Properties predicted by machine learning for possibly hypothetical materials (not calculations).

Within ML-r²SCAN+rVV10, bilayer CoCl2 (remark: this method failed a lab check) is found to have a work of separation of 0.21 J/m².
Cr₃Ti₄ (2L) was studied in ML-r²SCAN+rVV10 (remark: this method failed a lab check), where its work of separation equals 0.39 J/m².
bilayer CrNiSe4 was studied in ML-r²SCAN+rVV10 (remark: this method failed a lab check), where its work of separation equals 0.43 J/m².
Within ML-r²SCAN+rVV10, CoNiS₄ (2L) (remark: this method failed a lab check) is found to have a work of separation of 0.79 J/m².
bilayer SiAs was studied in ML-r²SCAN+rVV10 (remark: this method failed a lab check), where its work of separation equals 0.26 J/m².
bilayer MnCl2Te2S2 was studied in ML-r²SCAN+rVV10 (remark: this method failed a lab check), where its work of separation equals 0.28 J/m².
Within ML-r²SCAN+rVV10, Na₂Pb(OH)₆ (2L) (remark: this method failed a lab check) is found to have a work of separation of 0.47 J/m².
Within ML-r²SCAN+rVV10, AgCrP₂Se₆ (2L) (remark: this method failed a lab check) is found to have a work of separation of 0.26 J/m².
Within ML-r²SCAN+rVV10, BiIrTe₄ (2L) (remark: this method failed a lab check) is found to have a work of separation of 0.51 J/m².
(IO)₂SO₄ (2L) was studied in ML-r²SCAN+rVV10 (remark: this method failed a lab check), where its work of separation equals 0.27 J/m².
Within ML-r²SCAN+rVV10, NbOsTe₄ (2L) (remark: this method failed a lab check) is found to have a work of separation of 0.37 J/m².
HfO₂ (2L) was studied in ML-r²SCAN+rVV10 (remark: this method failed a lab check), where its work of separation equals 0.43 J/m².
BL TiCl₃ (SG #151) was studied in ML-r²SCAN+rVV10 (remark: this method failed a lab check), where its work of separation equals 0.19 J/m².
Within ML-r²SCAN+rVV10, V₂CS₂ (2L) (remark: this method failed a lab check) is found to have a work of separation of 0.40 J/m².
bilayer V2PdSe6 was studied in ML-r²SCAN+rVV10 (remark: this method failed a lab check), where its work of separation equals 0.38 J/m².
Sb₂SI₂ (2L) was studied in ML-r²SCAN+rVV10 (remark: this method failed a lab check), where its work of separation equals 0.23 J/m².
bilayer ThSe3 was studied in ML-r²SCAN+rVV10 (remark: this method failed a lab check), where its work of separation equals 0.28 J/m².
Within ML-r²SCAN+rVV10, AlO(OH) (2L) (remark: this method failed a lab check) is found to have a work of separation of 0.93 J/m².
Ta₂Pt₃Te₅ (2L) was studied in ML-r²SCAN+rVV10 (remark: this method failed a lab check), where its work of separation equals 0.37 J/m².
Within ML-r²SCAN+rVV10, SnTe (2L) (remark: this method failed a lab check) is found to have a work of separation of 0.39 J/m².
Zr₂OS₂ (2L) was studied in ML-r²SCAN+rVV10 (remark: this method failed a lab check), where its work of separation equals 0.34 J/m².
PdPS (2L) was studied in ML-r²SCAN+rVV10 (remark: this method failed a lab check), where its work of separation equals 0.44 J/m².
ThS₃ (2L) was studied in ML-r²SCAN+rVV10 (remark: this method failed a lab check), where its work of separation equals 0.28 J/m².
Within ML-r²SCAN+rVV10, In₂Ge₄O₁₁ (2L) (remark: this method failed a lab check) is found to have a work of separation of 0.41 J/m².